Estimated by a model fitted to DFT

{"formula": "BaNb4O6 (001) (P4/mmm) on top of InTe (100) (Fm-3m)", "xc": "ML-r²SCAN+rVV10", "W_sep [J m-2]": 1.18}
{"formula": "V5Si3 (100) (I4/mcm) on top of Mo5Si3 (100) (I4/mcm)", "xc": "ML-r²SCAN+rVV10", "W_sep [J m-2]": 5.93}
{"formula": "P21/c MoO2(100) on P3121 BaZnO2(0001)", "xc": "ML-r²SCAN+rVV10", "remark": "this method failed a lab check: work of separation", "W_sep [J m-2]": 1.55}
{"formula": "Ag (111) (Fm-3m) on top of ScGe2 (021) (Cmcm)", "xc": "ML-r²SCAN+rVV10", "W_sep [J m-2]": 1.88}
{"formula": "CuS2 (100) (Pa-3) on top of NbAu2 (11-20) (P6/mmm)", "xc": "ML-r²SCAN+rVV10", "W_sep [J m-2]": 2.26}
{"formula": "V6Si5 (110) (Ibam) on top of MoSi2 (001) (I4/mmm)", "xc": "ML-r²SCAN+rVV10", "W_sep [J m-2]": 3.43}
{"formula": "Mg (0001) (P6_3/mmc) on top of Ca2Ga2O5 (110) (Ima2)", "xc": "ML-r²SCAN+rVV10", "remark": "this method failed a lab check: work of separation", "W_sep [J m-2]": 1.36}
{"formula": "Xe (111) (Fm-3m) on top of HfO2 (111) (Fm-3m)", "xc": "ML-r²SCAN+rVV10", "W_sep [J m-2]": 0.19}